Surrogate-model predictions for real and hypothetical materials (not first-principles results).

compound & theory & result \\
\hline
fcc Pd(111)/NaTl-type LiIn(111) & ML-r²SCAN+rVV10 & work function difference (Pd minus LiIn) 2.1 eV \\
tetragonal TiH$_2$(101)/cubic Ni$_3$Ge(100) & ML-r²SCAN+rVV10 & work function difference (TiH$_2$ minus Ni$_3$Ge) -0.9 eV \\
Fm-3m Pt(100) on P63/mcm Ti5Si3(0001) & ML-r²SCAN+rVV10 & work function difference (Pt minus Ti$_5$Si$_3$) 2.5 eV \\
tetragonal NbAs(001)/monoclinic Pd$_5$B$_2$(100) & ML-r²SCAN+rVV10 & work function difference (NbAs minus Pd$_5$B$_2$) -0.6 eV \\
I4/mmm Y2BiO2(101) on P4/mmm ZrMo(110) & ML-r²SCAN+rVV10 & work function difference (Y$_2$BiO$_2$ minus ZrMo) -0.8 eV \\
orthorhombic ScGe$_2$(010)/fcc Pd(111) & ML-r²SCAN+rVV10 & work function difference (ScGe$_2$ minus Pd) -0.5 eV \\
tetragonal Ti$_5$Si$_4$(001)/Ta$_3$Mo(100) [Pm-3n] & ML-r²SCAN+rVV10 & work function difference (Ti$_5$Si$_4$ minus Ta$_3$Mo) -0.2 eV \\
cubic LuS(100)/hexagonal NiAs(10-10) & ML-r²SCAN+rVV10 & work function difference (LuS minus NiAs) -2.6 eV \\